Estimates, from a fitted model

ML-estimated linear thermal expansion coefficient [10⁻⁶/K]
PCl5: 33.6
Ti6SiB4N: 8.1
Sr3LaRhO6: 11.9
CsCl0.92F0.08: 46.7
B2Se3: 17.3
BaNdNiO4: 12.9
Sr(HO)2: 14.1
Ni0.47Zn0.53O: 12.0
MnCo1.9Fe0.1O4 [Fd-3m]: 11.9
KTa0.7Nb0.3O3: 7.4
PRuO4: 7.9
Mg2Hg5: 30.1
C2As3: 20.9
Na2CrF5: 25.1
LiTbO2: 11.8
AgH: 25.3